Pm-3m ScPt3(100) on F-43m ZnS(110) was studied in ML-r2SCAN+rVV10, where its closest atomic contact across the interface equals 2.3 Å.
Within ML-r2SCAN shifted to the HSE06 gap, Ag<sub>3</sub>KCr<sub>2</sub>O<sub>8</sub> (No. 164) is found to have a n (E ∥ c, λ = 589 nm) of 2.4.